Surrogate-model predictions

When a film of nickel antimonide (0001) [P63/mmc] on magnesium metagermanate (11-1) [C2/c] is calculated with ML-predicted r2SCAN+rVV10 (remark: this method failed a lab check: work of separation), the interfacial work of separation is 1.83 J m⁻².
When a film of palladium(100) [Fm-3m] on ruthenium dioxide (110) [P42/mnm] is calculated with ML-predicted r2SCAN+rVV10, the interfacial work of separation is 2.03 J m⁻².
We ran ML-predicted r2SCAN+rVV10 on a film of tantalum disilicide (10-10) [P6422] on PdHg(111) [P4/mmm] and found that its interfacial work of separation is 3.07 J m⁻².
When a film of ErMg(100) [Pm-3m] on zirconium monogermanide (110) [Pnma] is calculated with ML-predicted r2SCAN+rVV10, the interfacial work of separation is 2.47 J m⁻².
We ran ML-predicted r2SCAN+rVV10 on a beryllium(0001) coating on Hf-terminated hafnium diboride (0001) (remark: this method has passed no lab check, and failed one on pairs that react) and found that its interfacial work of separation is 4.16 J m⁻².
We ran ML-predicted r2SCAN+rVV10 on a film of HfGeTe4(010) [Cmc21] on KTbS2(0001) [R-3m] and found that its interfacial work of separation is 0.23 J m⁻².
We ran ML-predicted r2SCAN+rVV10 on Im-3m Li(111) on Fm-3m Ni(100) and found that its interfacial work of separation is 2.71 J m⁻².
We ran ML-predicted r2SCAN+rVV10 on Pmmn Cu3Sn(001) on Pm-3m BaZrO3(100) (remark: this method failed a lab check: work of separation) and found that its interfacial work of separation is 0.94 J m⁻².
We ran ML-predicted r2SCAN+rVV10 on a film of silver oxide (110) [Pn-3m] on MgSe2(110) [Pa-3] and found that its interfacial work of separation is 1.68 J m⁻².
We ran ML-predicted r2SCAN+rVV10 on a film of MgAu(111) [Pm-3m] on nickel nitride (0001) [P6322] and found that its interfacial work of separation is 3 J m⁻².
When a film of thulium(0001) [P63/mmc] on beryllium oxide (10-10) [P63mc] is calculated with ML-predicted r2SCAN+rVV10 (remark: this method failed a lab check: work of separation), the interfacial work of separation is 1.42 J m⁻².
We ran ML-predicted r2SCAN+rVV10 on a film of zirconium diboride (11-20) [P6/mmm] on potassium fluoride (100) [Fm-3m] (remark: this method failed a lab check: work of separation) and found that its interfacial work of separation is 0.73 J m⁻².
When a lanthanum(111) coating on lead tungstate (101) is calculated with ML-predicted r2SCAN+rVV10 (remark: this method failed a lab check: a work of adhesion's change between two substrates), the interfacial work of separation is 1.64 J m⁻².
When F-43m ScPdSb(100) on F-43m CdSe(110) is calculated with ML-predicted r2SCAN+rVV10, the interfacial work of separation is 0.9 J m⁻².
We ran ML-predicted r2SCAN+rVV10 on a film of Pd2Ge(10-10) [P-62m] on niobium-germanium(110) [Pm-3n] and found that its interfacial work of separation is 4.29 J m⁻².
We ran ML-predicted r2SCAN+rVV10 on a film of ruthenium dioxide (100) [P42/mnm] on TmNiSb(110) [F-43m] (remark: this method failed a lab check: work of separation) and found that its interfacial work of separation is 2.91 J m⁻².
We ran ML-predicted r2SCAN+rVV10 on a film of erbium oxyselenide (01-11) [P-3m1] on magnesium scandium sulfide (100) [Fd-3m] and found that its interfacial work of separation is 0.71 J m⁻².
We ran ML-predicted r2SCAN+rVV10 on a film of Ti3InN(100) [Pm-3m] on Zr5Si3(10-10) [P63/mcm] and found that its interfacial work of separation is 3.47 J m⁻².
We ran ML-predicted r2SCAN+rVV10 on a film of Zn2PN3(100) [Cmc21] on barium bromide (001) [Pnma] and found that its interfacial work of separation is 0.54 J m⁻².
When a film of Hf3Ge2(100) [P4/mbm] on ThRh3(100) [Pm-3m] is calculated with ML-predicted r2SCAN+rVV10, the interfacial work of separation is 5.31 J m⁻².
When Na(110) on CoSi2(110) (fluorite structure) is calculated with ML-predicted r2SCAN+rVV10 (remark: this method has passed no lab check, and failed one on pairs that react), the interfacial work of separation is 1.5 J m⁻².
When P4/mmm TaRu(101) on Fd-3m La2Hf2O7(110) is calculated with ML-predicted r2SCAN+rVV10 (remark: this method failed a lab check: work of separation), the interfacial work of separation is 1.35 J m⁻².
When Cmcm ZrSi2(021) on I41md TaP(001) is calculated with ML-predicted r2SCAN+rVV10, the interfacial work of separation is 3.93 J m⁻².
When a magnesium(0001) coating on Al2SiO5(001) is calculated with ML-predicted r2SCAN+rVV10 (remark: this method failed a lab check: a work of adhesion's change between two substrates), the interfacial work of separation is 0.77 J m⁻².
When a film of LiGa(110) [Fd-3m] on YCu5(0001) [P6/mmm] is calculated with ML-predicted r2SCAN+rVV10, the interfacial work of separation is 2.27 J m⁻².
When a film of CuAl(11-2) [C2/m] on indium nitride (11-20) [P63mc] is calculated with ML-predicted r2SCAN+rVV10 (remark: this method failed a lab check: work of separation), the interfacial work of separation is 2.31 J m⁻².
When a film of calcium iodide (0001) [P-3m1] on ditellurium pentoxide (100) [P21] is calculated with ML-predicted r2SCAN+rVV10, the interfacial work of separation is 0.27 J m⁻².
When a film of Ta3B2(100) [P4/mbm] on gadolinium vanadate (110) [I41/amd] is calculated with ML-predicted r2SCAN+rVV10 (remark: this method failed a lab check: work of separation), the interfacial work of separation is 2.18 J m⁻².
When a film of NaScO2(0001) [R-3m] on beryllium carbide (111) [Fm-3m] is calculated with ML-predicted r2SCAN+rVV10, the interfacial work of separation is 0.36 J m⁻².
We ran ML-predicted r2SCAN+rVV10 on Pm-3n V3Sb(110) on P-4m2 AlInP2(100) [zincblende (110)] (remark: this method failed a lab check: work of separation) and found that its interfacial work of separation is 3.71 J m⁻².
When a film of LaMg3(111) [Fm-3m] on titanium dioxide (100) [P42/mnm] is calculated with ML-predicted r2SCAN+rVV10 (remark: this method failed a lab check: work of separation), the interfacial work of separation is 1.95 J m⁻².
We ran ML-predicted r2SCAN+rVV10 on R-3m Y2C(10-14) on Pm-3n Nb3Pt(100) and found that its interfacial work of separation is 3.03 J m⁻².